Approximate values from a learned model for possibly hypothetical materials.

ScTeS in C2/m, (100) slab / ML-r2SCAN / E_ads(O) from r2SCAN 0.81 eV
TiV2Au in P42/mmc / ML-r2SCAN / Drude plasma frequency 2.05 eV
Na2S2O6·2H2O in Pnma / ML-r2SCAN (remark: without LO-TO splitting) / highest phonon wavenumber at q = 0 (without LO–TO splitting) 3679 1/cm
ZnP3O8 in Iba2, P–Zn exchange defect, charge: 0 / ML-r2SCAN+U / energy cost of swapping two nearby atoms 3.21 eV
Sc4Ti4N7 in R3m, (0001) slab / ML-BEEF-vdW, on RPBE's structures / adsorption energy ΔE_ads of CH3 calculated with the BEEF-vdW functional -0.41 eV
B6P(10-11)/Ca2Ge(001) heterojunction / ML-r2SCAN+rVV10 with HSE06 band edges / Ev(film) - Ev(substrate) -1.68 eV
Ag2PdPtS4 in I-42m / ML-r2SCAN / ΔEf -0.24 eV per atom
Tb3Mg10MnB11 in I4/mmm / ML-r2SCAN (remark: 4f levels left out) / estimated band gap Eg 0.00 eV
Sc3IrO6 in Pcca, (010) surface / ML-RPBE / H adsorption energy (RPBE) 0.23 eV
KNaLaSb4ClO12 in P21 / ML-HSE06 / estimated band gap Eg 3.23 eV
Ba4AuBi2 in I4/mmm / ML-r2SCAN+rVV10 / estimated band gap Eg 0.00 eV
glassy Ga16Ge34S50 / ML-r2SCAN+D3 (remark: a learned potential made the glass) / energy of formation per atom -0.32 eV per atom
AlN(11-20)/BaAgSb(10-12) heterojunction, coincidence cell 3 / ML-r2SCAN+rVV10 with HSE06 band edges / Ev(film) - Ev(substrate) -3.18 eV
Y2Hf2ZrPd in Pmma / ML-r2SCAN+rVV10 / shear modulus G 39.4 GPa
Tm3Tl12Se3S7 in Ibca, (011) slab / ML-r2SCAN+rVV10 / specific surface energy 0.38 J m-2
NiP3 deposited on CdS(0001) / ML-r2SCAN with HSE06 band edges (remark: this method failed a lab check) / electron Schottky barrier 0.41 eV
ZnSe/Hg0.0625Zn0.9375S0.4375Se0.375Te0.1875 (substrate: GaAs(001)) / ML-HSE06 + spin-orbit coupling (remark: this method failed a lab check) / Ec(second layer) - Ec(first layer) -0.09 eV
glassy C4Hf91N5 (2.272 g/cm3) / ML-r2SCAN+rVV10 (remark: a learned potential made the glass) / ΔE_form -0.01 eV per atom
TiO2(110) (P42/mnm)/ZnSnF6(01-12) heterojunction / ML-r2SCAN+rVV10 with HSE06 band edges / Ev(film) - Ev(substrate) 2.63 eV
Rb2Li5Tl3In5Cu5S20 in P-1 / ML-rev-vdW-DF2 / estimated band gap Eg 0.00 eV
stack with a mixed oxide of barium (50%) and tin (50%) between amorphous SiO2 and amorphous HfO2 / ML-r2SCAN (remark: a learned potential made the glass; this method failed a lab check; the HfO2 is largely crystalline) / threshold voltage shift ΔVth -0.796 V
Mg2Ti6Zn in Fmmm, (112) slab / ML-r2SCAN+rVV10 / specific surface energy 1.81 J m-2
FeSn22SbO48 in Cmm2 / ML-r2SCAN / shear modulus G 100 GPa
Au3Cu on Si(110), with segregated Mg / ML-r2SCAN with HSE06 band edges (remark: this method failed a lab check) / electron Schottky barrier 0.62 eV
SrO(110) covered by CuPd(110) / ML-r2SCAN+rVV10 with HSE06 band edges / electron Schottky barrier 2.20 eV
HfGe2(010)/Zr2N2S(10-10) / ML-r2SCAN+rVV10 with HSE06 band edges (remark: this method failed a lab check) / electron Schottky barrier 0.02 eV
TaN-ended tungsten carbide-type TaN(10−11) covered by Rh(001) / ML-r2SCAN+rVV10 (remark: this method failed a lab check) / interfacial cleavage energy 4.55 J m-2
CdGa2Te4 in I-4 / ML-HSEsol / optical permittivity ε_opt 8.3
I4mm BaSrTi2O6(110) [perovskite (100)] on P21/c LaTaO4(100) / ML-r2SCAN+rVV10 with HSE06 band edges / Ev(film) - Ev(substrate) 0.49 eV
HgCd3Te4 in Amm2 / ML-r2SCANh / total (electronic + ionic) dielectric constant 12.1
Li8N2S in I41md, Li vacancy defect (Vac_Li) / ML-r2SCAN with HSE06 band edges (remark: further charges may be stable) / acceptor level (0/-) above Ev 0.70 eV
amorphous Y0.6Ga0.4O1.09N0.27 on InAs / ML-r2SCAN with hybrid band edges (remark: a learned potential made the glass; this method failed a lab check) / electron barrier height 2.49 eV